Compound; Space group; Theory; Predicted band gap with spin-orbit coupling [eV]
TlAgBa2Cl6; R3; ML-r²SCAN+rVV10; 3.63
LaSc6NbRu8; I4/mmm; ML-r2SCAN; 0.00
CuSbTe3; P-3m1; ML-r2SCAN; 0.00
TaCrNb4; P4/mmm; ML-r2SCAN; 0.00
NaSrB5O9; P2_1/c; ML-HSE06; 7.09
CaPd2In2; P4/nmm; ML-r2SCAN; 0.00
BaScRuTeS2; Cmcm; ML-r²SCAN+rVV10; 0.00
Rb3Pb2P7O21; P-1; ML-r2SCAN; 4.76
KCS2; P1; ML-HSE06; 3.03
Zr6MoSb2; P-62m; ML-r2SCAN; 0.00
CsPtGa2; P-3m1; ML-HSE06; 0.01
C12H11As2O8V; P2_1/m; ML-HSE06; 3.58